A fitted model's guesses for real and hypothetical materials:

With ML-r²SCAN with HSE06's shift, we obtain for amorphous Mo51Nb49 oxide (remark: a learned potential made the glass; this method failed a lab check) an estimated Tauc gap of 3.94 eV.
With ML-r²SCAN+rVV10 with HSE06 band edges, we obtain for a film of Au (111) on RuSb2 (101) (remark: this method failed a lab check) a φBn of 0.30 eV.
With ML-r²SCAN+rVV10, we obtain for triclinic C14H11N2O11Gd in P-1, triclinic an average electron effective mass of 6.4 m_e.
With ML-RPBE, we obtain for the (0001) surface plane of trigonal Hf6HgO in P-31c, trigonal a RPBE adsorption energy of H of -1.00 eV.
Calculations on the (011) surface plane of monoclinic YHo2N3 in Pm, monoclinic (from the bulk band edges) with ML-DFT (r2SCAN) (remark: 4f levels left out) yield an ionisation energy of 3.23 eV.
With ML-DFT (r2SCAN), we obtain for the (111) surface plane of tetragonal SrTaO3 in P4/mbm, tetragonal a work function of 2.88 eV.
With ML-r²SCAN+rVV10, we obtain for the (201) surface plane of tetragonal Th2Zn2Au in P4/mbm, tetragonal a work function of 3.51 eV.
Calculations on a film of Nb3Sn (110) on CsAuCl3 (001) with ML-r²SCAN+rVV10 with HSE06 band edges (remark: this method failed a lab check) yield a φBn of 0.09 eV.
With ML-r²SCAN+rVV10, we obtain for cubic NiHgPt3 in Pm-3m, cubic a bulk elastic modulus of 215 GPa.
With ML-r²SCAN and r²SCAN+rVV10, we obtain for cubic Ca6ZrS8 in Fm-3m, cubic an εs of 11.5.
Calculations on Ga4CuGeP2SeO2 in P-1 with ML-DFT (r2SCAN) yield a high-frequency dielectric constant ε∞ (r2SCAN) of 8.6.
Calculations on monoclinic NaAlGeSe3 in P21/c, monoclinic (T = 300 K) with ML-r²SCAN+rVV10 yield a κL (isotopically pure) of 1.29 W/(m·K).
With ML-hybrid DFT (HSE06), we obtain for a S-for-O substitution in tetragonal Ta9VO25 in I-4, tetragonal (remark: further charges may be stable) a transition level ε(+1/0) measured from the VBM of 1.90 eV.
With ML-DFT (r2SCAN), we obtain for the (110) surface plane of tetragonal Ni5SnSi in P4/mmm, tetragonal a specific surface energy of 1.94 J m-2.
With ML-r²SCAN+U and HSE06, we obtain for CuHP2O6 in C2/c an εs of 5.31.
Calculations on CsV2N4 in I4/mmm with ML-DFT-PBEsol yield an estimated bandgap of 0.00 eV.
Calculations on orthorhombic Li2SiSe3 in Cmc21, orthorhombic with ML-HSEsol yield an estimated bandgap of 3.33 eV.
Calculations on a neutral vacant Nb site in hexagonal NbRhIn in P-62m, hexagonal (Nb-rich limit) with ML-DFT (r2SCAN) yield a formation enthalpy of 1.78 eV.
Calculations on P-3m1 HfSe2(0001) on P63mc AlN(10-10), fit 2 with ML-r²SCAN+rVV10 with HSE06 band edges yield a valence band offset Ev(HfSe2) − Ev(AlN) of 0.86 eV.
Calculations on Er4Sb6P19 in Pm-3m with ML-r²SCAN+rVV10 yield a shear modulus of 35.8 GPa.
With ML-DFT (r2SCAN), we obtain for SiGe (100) with a GdB6 overlayer an interfacial energy γ of 1.17 J m-2.
Calculations on silicon titanium tungsten oxide glass (Si0.66Ti0.27W0.07O2.07) with ML-DFT (r2SCAN) (remark: a learned potential made the glass) yield a static dielectric constant ε0 of 6.26.
Calculations on triclinic H2BPO5 in P1, triclinic with ML-DFT (r2SCAN) yield a bulk elastic modulus of 47.8 GPa.
With ML-DFT (r2SCAN), we obtain for YScCr2Si2C in Cm a bulk elastic modulus of 115 GPa.